Surrogate-model predictions

compound	system	theory	remark	result
cubic BAs	C substituting for B and In substituting for B side by side	ML-estimated HSE06	shallow levels aren't counted	(0/-1) level measured from the valence band maximum 1.59 eV
monoclinic HfO2	complex of Se substituting for O and the V_O defect at nearest-neighbour separation	ML-estimated HSE06	shallow levels aren't counted	position of the +2/+1 level above the VBM 4.07 eV
cuprite Cu2O	F at an interstitial site next to a single Lu atom replacing Cu	estimated HSE06	shallow levels aren't counted	position of the 0/-1 level above the VBM 1.98 eV
β-Ga2O3	B on the Ga site paired with Y in place of one Ga atom	ML-predicted HSE06	shallow levels aren't counted	+1/0 thermodynamic level (from VBM) 0.66 eV
diamond cubic Si	Cu_i-N_i complex	ML-HSE06	shallow levels aren't counted	ε(+2/+1) − E_V 0.01 eV
wurtzite AlN	Re on Al's site next to interstitial Li	ML-estimated HSE06	shallow levels aren't counted	+1/0 level relative to the VBM 3.77 eV
3C-SiC	Sb in place of one C atom beside B at a Si site	surrogate HSE06	shallow levels aren't counted	transition level above valence band (+1/0) 0.26 eV
α-quartz SiO2	substitutional Mg on the Si sublattice paired with a Na interstitial	surrogate HSE06	shallow levels aren't counted	(0/-1) level measured from the valence band maximum 2.1 eV